Source of all values: a machine-learned model estimating the named method's output, not calculations or measurements. Some random noise has been added.

If you need the interstitial-to-cluster binding energy for an interstitial S atom attached to a vacancy decorated with two Be on adjacent substitutional sites in Si (silicon) (remark: all defects neutral), surrogate HSE06 gives about 6.3 eV.
For reference, the surrogate r²SCAN dopant segregation energy for substitutional Ga at the plane of contact between Hf and SiGe (001) (remark: an idealized interface) is -1.1 eV.
This section concerns one Ti atom in an interstitial position at an interface site in the PtIn₂ (relaxed from COD 9009697)/Si (111) stack (remark: an idealized interface), whose interface segregation energy (referenced to the dopant inside the semiconductor, negative if the best interface site attracts it) in surrogate r²SCAN is -1.83 eV.
Next is the Au (111)/B-terminated aluminium diboride-type TiB₂ (0001) stack with 1 ML of F between the layers (remark: this method has passed no lab check, and failed one on pairs that react), where surrogate r2SCAN+rVV10 puts the relaxed separation work at 0.6 J m⁻².
For Zr on Si's site next to interstitial S in 3C-SiC (F-43m), the surrogate HSE06 binding energy for neutral pair from neutral constituents (isolated defects minus complex) is 1.5 eV.
What does surrogate HSE06 give for the association energy (positive means attraction) for neutral defects of Ti at the Sc position next to an Au interstitial defect in cubic Sc₂O₃ (Ia3̄, cubic)? about 3.2 eV.
The value we adopt for the surrogate HSE06 interstitial trapping energy of the complex formed when the Fe interstitial joins the N4V complex in α-Ge (remark: all defects neutral) is 0.9 eV.
Surrogate HSE06 binding energy for neutral pair from neutral constituents (> 0 is attractive) for a substitutional P impurity complexed with a substitutional Br impurity in Ge: about 1.4 eV.
For interstitial Li attached to the P3V cluster in diamond-cubic Ge, the capture energy (drop in energy on adding one neutral interstitial to the neutral cluster) expected from surrogate HSE06 is 2.3 eV.
The surrogate r²SCAN result for the dopant segregation energy of an interface between amorphous SiO₂ and Si (001) containing a single Zr interstitial (remark: an idealized interface; a learned potential made the glass) is -0.18 eV.
Note that the surrogate HSE06 binding energy (positive if they attract) (between neutral defects) for a Ru–Nb defect pair (Ru_i–Nb_Ge) in tetragonal germanium dioxide is 1.0 eV.
